# Values estimated by a neural network

[ML-r2SCAN+rVV10 shifted to the HSE06 gap] orthorhombic Fe4TeSe3 (Amm2): 589 nm refractive index = 4.06
[ML-r2SCAN] tetragonal Ti4BAs (P4/mcc): C66 = 107.9 GPa
[ML-r2SCAN] tetragonal RuTc5As (P4/mmm): modulus of the electron spin polarization P(EF) = 2.4 %
[ML-r2SCAN+rVV10] cubic In7FeSb8 (F-43m): modulus of elasticity = 53 GPa
[ML-HSE06] rhombohedral Zr3Rb2OF12 (R-3m): estimated smallest direct gap = 7.78 eV
[ML-r2SCAN] trigonal Si2Te3 (P-3): estimated smallest direct gap = 1.60 eV
[ML-r2SCAN+rVV10] monoclinic La3PSe2 (C2/c): imaginary part of the dielectric constant due to interband transitions at 0.75 eV = 3.75
[ML-r2SCAN] trigonal VTi3Mg2N6 (P-3m1): crystallographic density Dx = 4.68 g/cm^3
[ML-DD-r2SCANH with spin-orbit coupling] Pb2HgO2I2 (C2/m): DD-r2SCANH minimum direct gap minus fundamental gap = 0.217 eV
[ML-r2SCAN] orthorhombic Pd6Sc3P5 (Pmmn): minimum plasma frequency = 1.98 eV
[ML-r2SCAN] tetragonal Ga5Au2 (I4/mmm): imaginary part of the dielectric constant due to interband transitions at 2 eV = 30.2
[ML-r2SCAN+U] Bi2NiGeO6 (C2/c): estimated hydrostatic deformation potential of the lowest direct gap (dE/d ln V) = -0.16 eV
[ML-r2SCAN] triclinic ZrNiTeO6 (P-1): electron effective mass along c = 0.73 m_0
[ML-r2SCAN] cubic CuBiO3 (Pm-3m): saturation magnetization = 0.008 T
[ML-r2SCAN+rVV10 with HSE06 band edges] ZrSe3 (P21/m), S on Se's site, in the growth that favours it most (remark: further charges may be stable): formation energy E_f of the defect with charge 0 for a Fermi level at the top of the valence band = 0.03 eV
[ML-r2SCAN+rVV10] NiSi3P4(101) covered by iron(111): interfacial dipole shift = -1.20 eV